Properties predicted by machine learning for real and hypothetical materials (not first-principles results).

Calculations on amorphous Co56Hf34Sn10 oxide with ML-r2SCAN+rVV10 (remark: a learned potential made the glass) yield an elastic modulus of 123 GPa. With ML-r²SCAN, we obtain for a BeTa electrode on a-ZrO2 (remark: a learned potential made the glass) an unrelaxed W_sep of 3.55 J/m². Calculations on an I substitutional on Te (ITe) in BaB2Te2S2 (Cm, no. 8) with ML-r2SCAN+rVV10 with HSE06 band edges (remark: further charges may be stable) yield a (1+/0) charge transition level above the VBM of 1.77 eV. Calculations on MgNiGe2O6 (P2_1/c, no. 14) with ML-HSE06 yield an estimated electronic band gap of 4.24 eV. With ML-r²SCAN, we obtain for Ca2ZrO4(1 3 1) surface (C2/m, no. 12) a surface energy σ of 0.82 J/m². Calculations on amorphous Al63Hf20Ga17 oxide with ML-r²SCAN (remark: a learned potential made the glass) yield a static dielectric constant of 11.1. With ML-r2SCAN+rVV10, we obtain for amorphous Ge85Sn15 oxide (remark: a learned potential made the glass) a formation energy of -1.68 eV per atom. Calculations on Co–B–P glass (71 at.% Co, 10 at.% B and 19 at.% P) with ML-r²SCAN (remark: a learned potential made the glass) yield a material density of 7.85 g/cc.